ML estimates for materials that may not exist (not first-principles results).

formula & symmetry & functional & result \\
\hline
MgGe₄O₁₂ & P2₁/c, no. 14 & ML-r²SCAN+U & DOS-weighted average phonon frequency ω_av 421 cm⁻¹ \\
Ag₂Fe₅Ca₂Ge₇ & Pnma, no. 62 & ML-r2SCAN & DOS at E_F 0.36 per eV per atom \\
Nb2VTe2Se4 & P3m1 & ML-r²SCAN+rVV10 & universal anisotropy index (5G_V/G_R + K_V/K_R − 6) 3 \\
Sr2Fe2O7 & P-1 & ML-r²SCAN+U & C11 121 GPa \\